Approximate values from a learned model for materials that may not exist (not simulated directly):

When the tin(100) (I4$_1$/amd)/copper aluminum disulfide (110) (I$\bar{4}$2d) contact is calculated with ML-r2SCAN+rVV10 with HSE06 band edges (remark: this method failed a lab check), the Schottky barrier to the conduction band is 1.78 eV.
We ran ML-r2SCAN+rVV10 on GdK$_2$Br$_5$ [Pnma] and found that its CBM effective mass is 30 m_e.
We ran ML-DFT (r2SCAN) on Sn$_3$GaIr$_2$Ca$_2$ [Cm] and found that its E$_f$ is -0.64 eV per atom.
We ran ML-HSE06 + SOC on the Hg$_{0.125}$Mg$_{0.875}$S/AlAs$_{0.625}$Sb$_{0.375}$ heterojunction, strained to Ge (110) (remark: this method failed a lab check) and found that its valence-band edge of Hg$_{0.125}$Mg$_{0.875}$S above that of AlAs$_{0.625}$Sb$_{0.375}$ is -2.38 eV.
We ran ML-DFT-PBEsol on MgRbSbS$_3$ [C2/m] and found that its bulk modulus B$_0$ is 21.6 GPa.
When Li$_2$KBN$_2$ [I4/mmm] (T = 300 K) is calculated with ML-DFT (r2SCAN), the phonon thermal conductivity of the isotopically pure crystal is 4.4 W/(m·K).
When the (101) surface of Ti3SbMoP [I4/mmm] is calculated with ML-RPBE, the N adsorption energy (RPBE) is -2.05 eV.
When the Si$_{0.3125}$Ge$_{0.6875}$/Si$_{0.71875}$Ge$_{0.28125}$ heterojunction, strained to Si$_{0.21875}$Ge$_{0.78125}$ (001) is calculated with ML-HSE06 + SOC (remark: this method failed a lab check), the conduction-band edge of Si$_{0.71875}$Ge$_{0.28125}$ above that of Si$_{0.3125}$Ge$_{0.6875}$ is -0.41 eV.
When Fm-3m Rb2S(110) on Fm-3m YN(100) is calculated with ML-r2SCAN+rVV10 (remark: this method failed a lab check), the ideal work of separation is 0.42 J m-2.
We ran ML-r2SCAN+rVV10 on GaCsTeS [R3m] and found that its CBM effective mass is 0.34 m_e.
We ran ML-DFT (r2SCAN) on In$_{16}$Te$_{16}$Se$_7$S [Pm] and found that its static dielectric constant κ is 10.9.
We ran ML-r2SCAN+rVV10 on amorphous Hf80Ti15Si5 oxide (remark: a learned potential made the glass) and found that its modulus of elasticity is 142 GPa.